# Values estimated by a neural network for materials that may not exist (not simulated directly)

ML-HSE06 run on amorphous As36Ga13S51 (remark: a learned potential made the glass) finished: estimated band gap (tail states excluded) = 2.2 eV